compound & space group & system & theory & E_surf [J m-2] \\
\hline
Cd2Sn7Se10 & R3m & (0001) surface & ML-r2SCAN meta-GGA & 0.10 \\
BaPtAu & I41md & (114) surface & ML-r2SCAN meta-GGA & 0.74 \\
SnTe4 & I41/a & (001) surface & ML-r2SCAN+rVV10 & 0.27 \\
Be2Ge5N8 & P-42m & (103) surface & ML-r2SCAN meta-GGA & 2.25 \\
MgIrPdSn & F-43m & (100) surface & ML-r2SCAN meta-GGA & 1.47 \\
Rb6ZnSe4 & P63mc & (11-20) surface & ML-r2SCAN+rVV10 & 0.30 \\
PdGa2 & I4/mcm & (100) surface & ML-r2SCAN meta-GGA & 0.98 \\
Rh7Ge & C2/m & (22-1) surface & ML-r2SCAN+rVV10 & 2.35 \\
ScGa15Al16As32 & I-42m & (102) surface & ML-r2SCAN meta-GGA & 0.81 \\
Ta3Co16 & P63/m & (10-10) surface & ML-r2SCAN meta-GGA & 2.56 \\
RaZrO3 & Pnma & (210) surface & ML-r2SCAN+rVV10 & 1.37 \\
Pd5InP & P4/mmm & (001) surface & ML-r2SCAN meta-GGA & 1.43 \\